amorphous As88Ti7Y5 oxide by an ML model of a learned potential → mass per unit volume 3.6 g/cm³
amorphous Sb72Ta15Sr13 oxide by an ML model of a learned potential → mass per unit volume 4.9 g/cm³
amorphous lanthanum silicon magnesium oxide (Si/(La+Si+Mg) = 0.4, Mg/(La+Si+Mg) = 0.12) by an ML model of a learned potential → mass per unit volume 4.7 g/cm³
amorphous La53Te35Al7Sc5 oxide by an ML model of a learned potential → mass per unit volume 5.3 g/cm³
amorphous Sb-Ge-Si-As (17 at.% Ge, 14 at.% Si and 10 at.% As, balance Sb) by an ML model of a learned potential → mass per unit volume 5.3 g/cm³
amorphous As16Ge10Se68S6 by an ML model of a learned potential → mass per unit volume 4.0 g/cm³
amorphous Se-Te-Si-As (32 at.% Te, 11 at.% Si and 8 at.% As, balance Se) by an ML model of a learned potential → mass per unit volume 4.4 g/cm³
amorphous silicon yttrium lanthanum oxide (Y/(Si+Y+La) = 0.4, La/(Si+Y+La) = 0.07) by an ML model of a learned potential → mass per unit volume 3.8 g/cm³
amorphous Si40Al30Y17Ta13 oxide by an ML model of a learned potential → mass per unit volume 3.7 g/cm³
amorphous ScTaON (41.2 at.% Sc, 2.2 at.% Ta, 35.7 at.% O and 21 at.% N) by an ML model of a learned potential → mass per unit volume 4.2 g/cm³
amorphous AlSiSrON (17.1 at.% Al, 15.1 at.% Si, 7.5 at.% Sr, 54.3 at.% O and 6 at.% N) by an ML model of a learned potential → mass per unit volume 3.0 g/cm³
amorphous Ti57Si28Mg15 oxide by an ML model of a learned potential → mass per unit volume 3.5 g/cm³
amorphous La59Si27Al9Ti5 oxide by an ML model of a learned potential → mass per unit volume 5.0 g/cm³
amorphous Se-Sb (5 at.% Sb, balance Se) by an ML model of a learned potential → mass per unit volume 4.2 g/cm³
amorphous Ge-Se-S-Si (19 at.% Se, 14 at.% S and 11 at.% Si, balance Ge) by an ML model of a learned potential → mass per unit volume 4.1 g/cm³
amorphous Ge-Se-Sb (41 at.% Se and 17 at.% Sb, balance Ge) by an ML model of a learned potential → mass per unit volume 4.9 g/cm³